Ni4TiCr5 (P4/mmm) | ML-r²SCAN | DOS(E_F) 0.85 per eV per atom
GdPaTe4 (Imm2) | ML-r2SCAN+rVV10 | DOS(E_F) 0.302 per eV per atom
Ge2 Pt9 Sn1 (#123) | ML-r²SCAN | DOS(E_F) 0.324 per eV per atom
Cu3 Pd8 Sc4 Sn3 (#51) | ML-r²SCAN | DOS(E_F) 0.348 per eV per atom
Sb1 Ta1 V2 (#40) | ML-r²SCAN | DOS(E_F) 0.370 per eV per atom
Au3 Ga1 Rh2 Sc2 (#8) | ML-r²SCAN | DOS(E_F) 0.432 per eV per atom
Nb5 Sb2 Ti1 (#115) | ML-r²SCAN | DOS(E_F) 0.88 per eV per atom
Ag4 La3 Pt2 (#12) | ML-r²SCAN | DOS(E_F) 0.616 per eV per atom
Bi3 N1 O2 (#70) | ML-r²SCAN | DOS(E_F) 0.144 per eV per atom
Au3 Sc2 (#139) | ML-r²SCAN | DOS(E_F) 0.459 per eV per atom
TiAu9Zn2 (P4/mmm) | ML-r²SCAN | DOS(E_F) 0.420 per eV per atom
In2 Mg1 Sc1 Zn2 (#12) | ML-r²SCAN | DOS(E_F) 0.372 per eV per atom
Mg8Os2Ga (C2/m) | ML-r²SCAN | DOS(E_F) 0.376 per eV per atom
Cr3 S6 Zn1 (#182) | ML-r²SCAN | DOS(E_F) 0.268 per eV per atom
Cr2Cu6NiRh3 (P4/mmm) | ML-r²SCAN | DOS(E_F) 0.699 per eV per atom
Al3 Sc4 Y1 (#51) | ML-r²SCAN | DOS(E_F) 0.655 per eV per atom